Calculated results with some random noise added

4H-SiC, Be_Si-N_C complex by approximate HSE06 → binding energy at E_F = the conduction band's bottom 1.5 eV
monoclinic HfO2, Al_Hf-S_O complex by approximate HSE06 (remark: a level of Al_Hf–S_O may be missing) → binding energy (positive if they attract) (Al_Hf(-1) + S_O(0) → Al_Hf–S_O(-1)) 1.57 eV